Surrogate-model predictions

formula & symmetry & case & theory & remark & result \\
\hline
alpha-quartz SiO2 & P3_221 & beryllium on the silicon site paired with oxygen on the silicon site & ML-hybrid DFT (HSE06) & shallow levels aren't counted & transition level above valence band (-1/-2) 4.26 eV \\
wurtzite GaN & P63mc & Si on Ga's site next to a vacancy of N & surrogate hybrid DFT (HSE06) & shallow levels aren't counted & transition level above valence band (+1/0) 2.63 eV \\
2H-WSe2 & P6_3/mmc & carbon on the selenium site paired with rhenium on the tungsten site & ML-predicted hybrid DFT (HSE06) & - & binding energy (positive if they attract) (between neutral defects) 1.17 eV \\
h-BN & P63/mmc & P on B's site next to interstitial Fe & ML-hybrid DFT (HSE06) & - & binding energy (positive if they attract) (P_B(+2) + Fe_i(+1) → P_B–Fe_i(+3)) -1.94 eV \\
diamond-cubic Ge & Fd-3m & Al on Ge's site next to interstitial C & ML-predicted hybrid DFT (HSE06) & - & binding energy (positive if they attract) (Al_Ge(-1) + C_i(+1) + h⁺ → Al_Ge–C_i(+1)) 0.98 eV \\
ferroelectric orthorhombic HfO2 & - & copper on the hafnium site paired with hafnium on the oxygen site & ML-estimated hybrid DFT (HSE06) & shallow levels aren't counted & transition level above valence band (-1/-2) 4.49 eV \\
tungstenite (WS2) & P6_3/mmc & silicon on the tungsten site paired with a vacancy on the tungsten sublattice & surrogate hybrid DFT (HSE06) & - & binding energy (positive if they attract) (Si_W(0) + v_W(-1) → Si_W–v_W(-1)) 0.88 eV \\
4H-SiC & - & beryllium on the carbon site paired with magnesium on the silicon site & estimated hybrid DFT (HSE06) & shallow levels aren't counted & transition level above valence band (-1/-2) 1.74 eV \\
AlN & P63mc & Pd migration by the interstitial mechanism, wurtzite, charge +2 & ML-estimated hybrid DFT (HSE06) & - & migration barrier 1.53 eV \\
zinc-blende GaP & F-43m & migration of the As_{P}–V_{P} pair, -1 charge state & ML-predicted DFT (r2SCAN) & - & migration barrier 2.83 eV \\
C & Fd-3m & substitutional boron paired with nitrogen in an interstitial position & estimated hybrid DFT (HSE06) & - & binding energy (positive if they attract) (B_C(-1) + N_i(+1) + h⁺ → B_C–N_i(+1)) 2.15 eV \\
monoclinic ZrO2 & P2_1/c & niobium on the zirconium site paired with niobium on the zirconium site & ML-predicted hybrid DFT (HSE06) & - & binding energy (positive if they attract) (Nb_Zr(+1) + Nb_Zr(+1) → Nb_Zr–Nb_Zr(+2)) -0.08 eV \\